Estimated by a model fitted to DFT

Calculations on a complex of lutetium on the molybdenum site and selenium on the sulfur site (Lu_Mo–Se_S) in 2H-MoS₂ (space group #194) with ML-HSE yield a binding energy (positive if they attract) (Lu_Mo(-1) + Se_S(0) → Lu_Mo–Se_S(-1)) of -0.09 eV.